These calculated values have been blurred a little, so none is exact

Compound & Symmetry & System & Method & Remark & Result \\
\hline
m-hafnium dioxide & - & fluorine–nitrogen defect pair (F_O–N_O) & approximate HSE06 hybrid DFT & F_O–N_O(+6) may not be converged; the host may rearrange around N_O(+6); N_O(+6) may not be converged & binding energy (positive if they attract) (Fermi level at the host's own trapped hole's level) -1.14 eV \\
HfZrO4 & Pc & W on Hf's site next to interstitial O, an ordered alloy & approximate HSE06 hybrid DFT & W_Hf–O_i(-6) may not be converged; some electrons of W_Hf–O_i(-6) may be the host's own; some electrons of W_Hf(-6) may be the host's own; W_Hf(-6) may not be converged; the host may rearrange around W_Hf(-6) & binding energy (positive if they attract) (Fermi level at the conduction band's bottom) -0.15 eV \\
wurtzite gallium(III) nitride & P6₃mc & vacancy–fluorine defect pair (V_Ga–Fᵢ) & approximate HSE06 hybrid DFT & v_Ga–F_i can rearrange into a lower defect; F_i can rearrange into a lower defect & binding energy (positive if they attract) (Fermi level at the valence band's top) 2.8 eV \\
h-boron nitride & - & carbon–carbon defect pair (C_B–C_B) & approximate HSE06 hybrid DFT & - & binding energy (positive if they attract) (between neutral defects) -0.15 eV \\
A-type lanthanum(III) oxide & - & nitrogen–silicon defect pair (N_O–Si_La) & approximate HSE06 hybrid DFT & the host may rearrange around N_O(+1) & binding energy (positive if they attract) (N_O(+1) + Si_La(+1) → N_O–Si_La(+2)) 0.84 eV \\